Approximate values from a learned model for possibly hypothetical materials (not calculations)

According to ML-DFT (r2SCAN), Fe13Sn2 [P-3m1] has an elastic stiffness constant C13 of 90 GPa.
At the ML-r2SCAN+U level, Ba6FeTi3O14 [P4mm] shows an elastic stiffness constant C13 of 69 GPa.
According to ML-DFT (r2SCAN), ZrV2Ge6 [C222] has an elastic stiffness constant C13 of 56 GPa.
According to ML-DFT (r2SCAN), Ni2PtSc4 [I4/mmm] has an elastic stiffness constant C13 of 81 GPa.
According to ML-DFT (r2SCAN), CaCu2Si [P6_3/mmc] has an elastic stiffness constant C13 of 22 GPa.
At the ML-DFT (r2SCAN) level, ZrBe3Nb7 [R-3] shows an elastic stiffness constant C13 of 119 GPa.
According to ML-r2SCAN+rVV10, Sr5Hf4O13 [I4/mmm] has an elastic stiffness constant C13 of 81 GPa.
At the ML-r2SCAN+rVV10 level, Ir2Se [P-3m1] shows an elastic stiffness constant C13 of 39 GPa.
According to ML-DFT (r2SCAN), SiLaMg4Co2 [Amm2] has an elastic stiffness constant C13 of 33 GPa.
According to ML-DFT (r2SCAN), BaSrHf4MgNiPd8 [I4/mmm] has an elastic stiffness constant C13 of 61 GPa.
At the ML-DFT (r2SCAN) level, SrCu4Mn6 [I-42m] shows an elastic stiffness constant C13 of 47 GPa.
According to ML-DFT (r2SCAN), Cs4IrSn2 [C2/m] has an elastic stiffness constant C13 of 7 GPa.
According to ML-DFT (r2SCAN), Al4Si3Ni9SnAu2 [Amm2] has an elastic stiffness constant C13 of 125 GPa.
According to ML-DFT (r2SCAN), Ca2ZrGe3Ir3 [Cm] has an elastic stiffness constant C13 of 85 GPa.
According to ML-r2SCAN+rVV10, Hg3ZnS4 [I-42m] has an elastic stiffness constant C13 of 61 GPa.
At the ML-r2SCAN+U level, CrGeSbO6 [P4_2nm] shows an elastic stiffness constant C13 of 151 GPa.
At the ML-DFT (r2SCAN) level, Zn2InAlSeS4 [R3m] shows an elastic stiffness constant C13 of 36 GPa.
According to ML-DFT (r2SCAN), SrCaSb2P2Pd4 [Immm] has an elastic stiffness constant C13 of 68 GPa.
According to ML-DFT (r2SCAN), NaZn(CN)3 [R-3] has an elastic stiffness constant C13 of 16 GPa.
According to ML-DFT (r2SCAN), LaTa4N6 [Cmcm] has an elastic stiffness constant C13 of 158 GPa.
According to ML-DFT (r2SCAN), Y16TePtS11 [P2/m] has an elastic stiffness constant C13 of 57 GPa.
According to ML-DFT (r2SCAN), Zr6MoIn2 [P-62m] has an elastic stiffness constant C13 of 76 GPa.
According to ML-DFT (r2SCAN), Ge3P [I-4] has an elastic stiffness constant C13 of 38 GPa.
At the ML-DFT (r2SCAN) level, In4C2TeS [P-6m2] shows an elastic stiffness constant C13 of 40 GPa.
According to ML-DFT (r2SCAN), MgZr5N6 [C2/m] has an elastic stiffness constant C13 of 142 GPa.
According to ML-DFT (r2SCAN), NpPu6O12 [R-3] has an elastic stiffness constant C13 of 113 GPa.
According to ML-DFT (r2SCAN), Ag2Nd2Ge3 [Cmcm] has an elastic stiffness constant C13 of 55 GPa.
According to ML-r2SCAN+rVV10, SrMn [P6_3/mmc] has an elastic stiffness constant C13 of 9 GPa.
According to ML-DFT (r2SCAN), SnTa(PO4)2 [C2/m] has an elastic stiffness constant C13 of 39 GPa.
At the ML-DFT (r2SCAN) level, Zr2ZnSb [P21/m] shows an elastic stiffness constant C13 of 74 GPa.
At the ML-DFT (r2SCAN) level, Bi4Ni2In5 [P2/m] shows an elastic stiffness constant C13 of 40 GPa.
At the ML-DFT (r2SCAN) level, RuPt2Ag [P4/mmm] shows an elastic stiffness constant C13 of 168 GPa.